README: all listed values are machine-learned estimates of what the stated method would give and should not be cited as calculations or measurements. Some random noise has been added.

What does ML-predicted r²SCAN give for the work of adhesion (energy per area to part the interface into relaxed surfaces, leaving the impurity where the energy is lower) of Sn(100) on Si3N4(0001) (β-silicon nitride type) with sulfur at 10.7 atoms per nm² trapped beneath the film (remark: not checked against measurements)? 0.68 J/m^2.
For the binding energy of the complex (isolated defects minus complex) for neutral defects for Ni on Si's site next to interstitial Al in diamond cubic Si (Fd-3m), the ML-predicted HSE06 value is 2.4 eV.
The ML-predicted HSE06 result for the binding energy (neutral pair from neutral constituents, > 0 is attractive) of a nearest-neighbor F_N–Bi_N pair in wurtzite GaN is about 0.8 eV.
[ML-predicted r²SCAN+rVV10] The work of adhesion (energy per area to part the interface into relaxed surfaces, leaving the impurity where the energy is lower) for Pt(111) on TiSi-ended Mn5Si3-type Ti5Si3(0001) with 10.5 atoms of titanium per square nanometre where the two meet (remark: this method has passed no lab check, and failed one on pairs that react) is 3.9 J/m^2.
Based on ML-predicted r²SCAN+rVV10, the relaxed separation work for Rh(001) on spinel-type ZnGa2O4(001) with nitrogen at a coverage of 0.20 ML trapped beneath the film (remark: this method failed a lab check: a work of adhesion's change between two substrates) is estimated at 1.27 J/m^2.
If ML-predicted r²SCAN is used for the Ga(010)/molybdenum disilicide-type WSi2(001) junction incorporating 11.9 carbon atoms per square nanometre (remark: not checked against measurements), the resulting relaxed work of adhesion is about 0.64 J/m^2.
For tin at a site normally held by Si where Ti3Cu4 meets Si(110) (remark: an idealized interface), the segregation energy (final minus initial energy as the dopant leaves the semiconductor interior for the best interface site) expected from ML-predicted r²SCAN is about -1.2 eV.
ML-predicted r²SCAN+rVV10 puts the work of adhesion (energy per area to part the interface into relaxed surfaces, leaving the impurity where the energy is lower) for Pd(111) on rutile-type IrO2(110) with 7.5 atoms of chlorine per square nanometre between them (remark: this method has passed no lab check, and failed one on pairs that react) at 1.0 J/m^2.
